Learned estimates of DFT results for known or invented materials (not calculations).

[ML-r2SCAN with HSE06 band edges] lithium gallium selenide in P2₁/m, #11, selenium-on-gallium antisite (remark: further charges may be stable): ε(+1/0) − Ev = 0.88 eV
[ML-PBEsol] Ni₂VSn in Fm-3m, #225: electron-phonon resistivity at 300 K = 87 uOhm cm